ML estimates for real and hypothetical materials (not simulated directly)

Crystal	Theory	Remark	Work of adhesion (at most twice the metal's surface energy) [J/m²]
TiAl(101)/SrO-terminated SrTiO3(001)	ML-r²SCAN+rVV10	this method failed a lab check	1.15
Na(110)/MoO2(010)	ML-r²SCAN+rVV10	this method failed a lab check	0.58
Sb(0001)/WSi2(001)	ML-r²SCAN+rVV10	this method failed a lab check	0.59
Pt(001) on NiSi(111) (MnP structure)	ML-r²SCAN+rVV10	this method failed a lab check	4.49
AgMg(110)/brookite-type TiO2(110)	ML-r²SCAN+rVV10	this method failed a lab check	1.30
Co(0001)/TeO2(100)	ML-r²SCAN+rVV10	this method failed a lab check	1.02
Au(001)/V-terminated V2AlC(0001)	ML-r²SCAN+rVV10	this method failed a lab check	2.73
Ni(001) on Ta-ended Ta2B(001) (CuAl2 structure)	ML-r²SCAN+rVV10	this method failed a lab check	5.6
Mg(0001) on Ti2N(101) (anti-rutile structure)	ML-r²SCAN+rVV10	this method failed a lab check	1.32
Ir(001)/B-terminated HfB2(0001)	ML-r²SCAN+rVV10	this method failed a lab check	5.6
Pd(111) on N-ended Ta2N(11−21) (ε-Fe2N structure)	ML-r²SCAN+rVV10	this method failed a lab check	3.16
Ni(001)/Ti-terminated Ti2AlC(0001)	ML-r²SCAN+rVV10	this method failed a lab check	5.6
NiAl(110)/Y2Si2O7(110)	ML-r²SCAN+rVV10	this method failed a lab check	0.90
Hf(0001)/VN(001)	ML-r²SCAN+rVV10	this method failed a lab check	3.27
Ca(111)/ε-TaN-type TaN(10−11)	ML-r²SCAN+rVV10	this method failed a lab check	1.10
Y(0001)/KTaO3(110)	ML-r²SCAN+rVV10	this method failed a lab check	2.04
Ba(110)/NbC(110)	ML-r²SCAN+rVV10	this method failed a lab check	0.79
Zr(0001)/KBr(110)	ML-r²SCAN+rVV10	this method failed a lab check	0.62
CuZn(110)/RuO2(100)	ML-r²SCAN+rVV10	this method failed a lab check	1.96
Al(111) on LaScO3(001) (orthorhombic perovskite structure)	ML-r²SCAN+rVV10	this method failed a lab check	1.27
Al3Sc(111)/CaO(110)	ML-r²SCAN+rVV10	this method failed a lab check	1.65
Ba(110)/MoN(10−11)	ML-r²SCAN+rVV10	this method failed a lab check	0.80
Tl(0001)/YAlO3(100)	ML-r²SCAN+rVV10	this method failed a lab check	0.61
La(001)/Zr-terminated Zr2SnC(0001)	ML-r²SCAN+rVV10	this method failed a lab check	1.71